Values estimated by a neural network for possibly hypothetical materials (not calculations):

We ran ML-r2SCAN+U on Mg5CoO6 [C2/m] and found that its ⟨ωph⟩ is 384 cm⁻¹.
We ran ML-r2SCAN+rVV10 on BaS3Te3 [P63/m, #176] and found that its ⟨ωph⟩ is 141 cm⁻¹.
We ran ML-r2SCAN+rVV10 on BaSiAs [P63/mmc] and found that its ⟨ωph⟩ is 150 cm⁻¹.
When AgSrGaSe3 [Cm, #8] is calculated with ML-r2SCAN+rVV10, the ⟨ωph⟩ is 126 cm⁻¹.